Crystal; Functional; ΔG_seg at grain boundaries [eV]
S in Pt at 600 K; ML-r2SCAN meta-GGA; -1.21
Au in Cu at 500 K; ML-r2SCAN meta-GGA; -0.33